1. GeAsTeS glass (atomic ratio Ge:As:Te:S = 14:10:59:17): ML-r²SCAN+rVV10 (remark: a learned potential made the glass) average bond distance 2.59 Å
2. CaIr2SbAs (I4mm): ML-r2SCAN vt 1.9 km/s
3. manganese platinum oxide (MnPt7O16) (Immm): ML-HSE06 E(lowest non-FM order) − E(FM) -2 meV per magnetic atom
4. BaH6CBr3N3 (P21): ML-r²SCAN+rVV10 13 component of the elastic stiffness tensor in Voigt notation 15 GPa
5. CsAtBr2 (R-3m): ML-r²SCAN shifted to the HSE06 gap + SOC birefringence (λ = 589 nm) 0.9
6. C7H13ClO5 (Pnma): ML-r²SCAN+rVV10 cell volume per atom 8.7 A^3/atom
7. cubic lanthanum aluminate (110) on cubic strontium fluoride (111), fit 2: ML-r²SCAN+rVV10 with HSE06 band edges conduction band offset of LaAlO3 with respect to SrF2 -1.1 eV
8. SnHfSi2O7 (C2): ML-r²SCAN shifted to the HSE06 gap + SOC Δn (long-wavelength limit) 0.08
9. Al23.9Si16.6O40.5N19 glass: ML-r²SCAN+rVV10 (remark: a learned potential made the glass) average cation CN 4.2
10. Sr2Al10PdAu4 intermetallic (P4mm): ML-r2SCAN total DOS at the Fermi energy calculated with SOC 0.33 per eV per atom
11. VOF4 (P21/m): ML-r2SCAN energy offset between the first and second valence bands 0.00 eV
12. tungsten mononitride contact on cadmium selenide (0001): ML-r²SCAN with HSE06 band edges (remark: this method failed a lab check) EF − Ev at the interface 1.7 eV